rhombohedral LiCe2S3Br (#166) by ML-HSE => estimated E_g 2.9 eV
monolayer MoSSe (S side down) on In(101) by ML-r2SCAN+rVV10 with HSE06 band edges (remark: this method failed a lab check) => n-type SBH 0.2 eV
monoclinic Cs12Hg11CdSb12Te36 (#8) by ML-HSEsol => enthalpy of formation -0.5 eV/atom
junction between LaAl0.75Sc0.25O3 and CaTiO3 on a (001) SrTiO3 substrate by an ML model of a dielectric-dependent hybrid + SOC (remark: this method failed a lab check) => E_v(LaAl0.75Sc0.25O3) - E_v(CaTiO3) -0.1 eV
junction between LaGa0.75Sc0.25O3 and NaTa0.5Sb0.5O3 on a (001) LaInO3 substrate by an ML model of a dielectric-dependent hybrid + SOC (remark: this method failed a lab check) => E_c(NaTa0.5Sb0.5O3) - E_c(LaGa0.75Sc0.25O3) -2.0 eV
Zr2Ni/AlGaN2 (0001) interface by ML-r²SCAN => energy per unit interface area -1.3 J/m2
Zn (0001)/FeP2 (010) by ML-r2SCAN+rVV10 with HSE06 band edges (remark: this method failed a lab check) => n-type SBH 0.3 eV
CuZnGaSe3 (I-42d) by ML-HSE => estimated E_g 1.5 eV
orthorhombic La3AuSn2 (#63) by ML-r2SCAN+rVV10 => shear modulus 28 GPa
monoclinic SrPt2As2 (#14) by ML-r2SCAN+rVV10 => shear modulus 33 GPa
CaMnIn4O8 (R3m) by ML-HSE => estimated E_g 1.2 eV
orthorhombic CsCuAl2Se4 (#46) by ML-r²SCAN => K_0 26 GPa
monoclinic Ba3Na5Ni2B25O45 (10-2) (#14) by ML-r²SCAN => surface energy per unit area 0.6 J/m2
triclinic Dy2Si2Ge3 (#1) by ML-r²SCAN => electrical resistivity at 300 K 42 μΩ-cm
tetragonal ScN (102) (#113), from the bulk band edges by ML-HSE => ionization energy 4.0 eV
orthorhombic Ca3GaBAs4 (#62) by ML-r²SCAN => electronic dielectric constant 9
TiP/GaAs (110) interface by ML-r2SCAN with HSE06 band edges (remark: this method failed a lab check) => n-type SBH 0.6 eV
orthorhombic BaGa2Te4 (#70), Ba antisite on the Ga site, at the chemical potential limit most favorable to the defect by ML-r2SCAN+rVV10 with HSE06 band edges (remark: further charges may be stable) => formation energy with the Fermi level at midgap 2.4 eV
monoclinic C8H5F3O2 (#14), C–O antisite pair, charge: 0 by ML-r²SCAN => E_f (close antisite pair) 3.2 eV
amorphous GeO2–B2O3–HfO2–Y2O3 (85.6 mol% GeO2, 4.3 mol% B2O3, 7.5 mol% HfO2, 2.7 mol% Y2O3) by ML-r2SCAN+rVV10 (remark: a learned potential made the glass) => elastic modulus 52 GPa
Te3Pd3NO2 (P-4m2) by ML-r²SCAN => shear modulus 19 GPa
LiZnGaSi3AsSe (R-3m), Sb on Se's site by ML-DD-RSH-CAM (remark: further charges may be stable) => (0/-) acceptor level above the valence band 0.1 eV
Cu (100)/monolayer SnS2 contact by ML-r2SCAN+rVV10 => work per unit area to rigidly separate the interface 3.9 J/m2
monolayer SnSe2 on MoSi2(110) by ML-r2SCAN+rVV10 with HSE06 band edges (remark: this method failed a lab check) => n-type SBH 0.1 eV